rubidium arsenide (RbAs3) (I4/mcm, no. 140) was studied in ML-DFT (r2SCAN), where its estimated band gap volume deformation potential equals 1.28 eV.

Gd4Mn4O11 (Pm) was studied in ML-DFT (r2SCAN), where its estimated band gap volume deformation potential equals 1.85 eV.

niobium vanadium nickel oxide (Nb4V2NiO12) (P-1, no. 2) was studied in ML-r²SCAN+U, where its estimated band gap volume deformation potential equals 1.66 eV.

Within ML-r²SCAN+rVV10, Tl6Mn8Sb4O21 (Pnnm, no. 58) is found to have an estimated band gap volume deformation potential of 3.30 eV.